# Learned estimates of DFT results for real and hypothetical materials

crystal & space group & method & size of hydrostatic d [pC/N] \\
\hline
TbFe3(InO3)4 & R32 & ML-r2SCAN+U and HSE06 & 0.63 \\
MgAlP$_2$Se$_6$ & C2 & ML-r2SCAN+rVV10 and r2SCAN & 0.29 \\
lithium gallium titanium oxide (LiGaTi$_2$O$_6$) & Cm & ML-r2SCAN & 3.82 \\
SrCa$_7$Sn$_4$Ge$_4$S$_{16}$ & Cm & ML-r2SCAN+rVV10 and r2SCAN & 9.01 \\
cadmium scandium indium fluoride (CdScInF$_6$) & P312 & ML-r2SCAN+U and HSE06 & 0.38 \\
yttrium metaphosphate (YP$_3$O$_9$) & Cc & ML-r2SCAN & 3.71 \\
AgBiCr$_2$O$_6$(O$_2$) & P1 & ML-PBEsol+U & 11.74 \\
C$_2$H$_6$NaN$_4$O$_4$P & Fdd2 & ML-r2SCAN+rVV10 and r2SCAN & 2.17 \\
RuSeS & P2$_1$3 & ML-r2SCAN & 0.01 \\
Pt3Ge5Sb6 & I-43m & ML-r2SCAN & 0.00 \\
BaFeTeO$_6$ & P312 & ML-r2SCAN+U and HSE06 & 0.20 \\
barium tin sulfide (Ba$_2$SnS$_4$) & Ama2 & ML-r2SCAN+rVV10 and r2SCAN & 0.80 \\
Ca$_3$Ti$_5$Zn$_2$Ag$_{10}$S$_{20}$ & P1 & ML-r2SCAN & 1.57 \\
AgAlCr4Se8 & F-43m & ML-r2SCAN and PBEsol+U & 0.00 \\
calcium indium aluminum fluoride (CaInAlF$_6$) & P312 & ML-r2SCAN & 0.28 \\
Ca2Si2As3P & C2 & ML-r2SCAN & 0.96 \\